Compound & Symmetry & Case & Functional & Remark & Result \\
\hline
W$_3$In$_4$ & P6/mmm, No. 191 & - & ML-DFT-r2SCAN & - & Drude plasma energy ħΩ_p 4.25 eV \\
Ag$_2$MgZrO$_4$ & C2/c, No. 15 & - & ML-DFT-r2SCAN & - & high-frequency dielectric constant ε$_∞$ (r2SCAN) 4.85 \\
NaZn$_2$InHg$_2$Te$_5$S & P2$_1$2$_1$2$_1$, No. 19 & (110) surface & ML-r²SCAN+rVV10 & - & surface formation energy 0.35 J/m^2 \\
Na$_4$Al$_3$Te$_2$AsS$_3$ & Pc, No. 7 & - & ML-r²SCAN+rVV10 & - & CBM effective mass 0.33 m0 \\
Hf$_2$SiO$_6$ & P4$_2$/mnm, No. 136 & - & ML-DFT-r2SCAN & - & hole effective mass 1.65 m0 \\
Sr6ThO8 & Fm-3m & - & ML-DFT-r2SCAN & without LO-TO splitting & highest Γ-point phonon frequency 537 cm⁻¹ \\
HHgAsS$_4$ & Cmcm, No. 63 & (021) surface, from the bulk band edges & ML-DFT-r2SCAN & - & ionization energy 6.11 eV \\
CdCoF$_6$ & R-3, No. 148 & at 300 K & ML-r²SCAN+U & - & κ$_L$ (isotopically pure) 2.50 W/m-K \\
Lu$_3$Mg$_2$InS$_8$ & R-3m, No. 166 & (0001) surface & ML-DFT-r2SCAN & - & surface formation energy 0.63 J/m^2 \\
AgZnTe$_2$ & I-42d, No. 122 & (110) surface & ML-r²SCAN+rVV10 & - & WF 5.43 eV \\
CaF$_2$(111) (Fm-3m) on a Pb$_2$ZrTiO$_6$(110) (I4mm) [perovskite (100)] substrate & - & - & ML-r²SCAN+rVV10 & this method failed a lab check & ideal work of separation 0.88 J/m^2 \\
tristrontium magnesium disilicate & P-6m2, No. 187 & (21-30) surface & ML-DFT-r2SCAN & - & ionization energy 4.80 eV \\